# Approximate values from a learned model (not simulated directly)

* SrNaAsO4 in P31c: ML-r²SCAN formation energy per atom -2.3 eV per atom
* intermetallic Y2Ni2Ag3 (2 0 1) in Cmmm: ML-r²SCAN work function 3.7 eV
* gallium titanium tantalum oxide (GaTiTaO6) in P42nm, (1 1 0) surface, from the bulk band edges: ML-HSE06 VBM depth below vacuum 8.5 eV
* CaCu4Sb2 in P42/mnm, (301) surface: ML-r²SCAN work function 4.1 eV
* GeCN2H3 in bilayer form: ML-r²SCAN+rVV10 (remark: this method failed a lab check) reversible work of separation per unit interface area 0.27 J m⁻²
* potassium tin nitride (K3Sn3N5) in P-1: ML-HSE06 formation energy per atom 0.0 eV per atom
* Cu3BSe4 in I-42m: ML-r²SCAN plasma energy ħω_p (r2SCAN) 3.3 eV
* barium nickel oxide (Ba2Ni7O12) in I-42d, barium diffusion via vacancies, ion charge: 2, path: the easiest: ML-r²SCAN on a learned potential's paths barrier height for migration 1.5 eV
* La–Ca–O–N glass (44.6 at.% La, 3.4 at.% Ca, 15.6 at.% O and 36.4 at.% N): ML-r²SCAN (remark: a learned potential made the glass) ε_s 28
* La2Pd3Si in Pmm2: ML-r²SCAN plasma frequency 3.3 eV
* Cu(111) contact on Sr2ZnN2(001): ML-r²SCAN+rVV10 with HSE06 band edges (remark: this method failed a lab check) n-SBH 1.1 eV
* chromium hafnium sulfide (Cr2HfS5) in Pnma: ML-HSE06 estimated E_gap 1.6 eV
* sodium silver rhodium oxide (Na2AgRhO4) in P2/m: ML-r²SCAN bulk modulus B 98 GPa
* Si–Ta–O–N glass (29.5 at.% Si, 6.9 at.% Ta, 38.1 at.% O and 25.4 at.% N): ML-r²SCAN (remark: a learned potential made the glass) formation energy per atom -2.1 eV per atom
* CsKZn2Sb2 in Cmcm, at 300 K: ML-r²SCAN+rVV10 κ_L (isotopically pure) 1.2 W m-1 K-1
* PtO2(010) on orthorhombic SrZrO3(010): ML-r²SCAN+rVV10 with HSE06 band edges VBO (PtO2 − SrZrO3) 0.7 eV